Output of a DFT surrogate for known or invented materials (not first-principles results):

ML-r2SCAN+rVV10 with HSE06 band edges run on cesium bromide (110)/calcium peroxide (001) finished: valence band offset ΔE_v (positive if lower in CaO2) = 0.09 eV
ML-DFT-r2SCAN run on MgNiPdZn (I-4m2) finished: ħω_p = 6.51 eV
ML-r2SCAN+rVV10 run on tantalum pentoxide (110) (B-type pentoxide structure) with a rhodium(001) overlayer (remark: this method failed a lab check) finished: interfacial cleavage energy = 1.50 J/m²
ML-DFT-r2SCAN run on MnRuO4(100) surface (I41md) finished: surface energy σ = 1.19 J/m²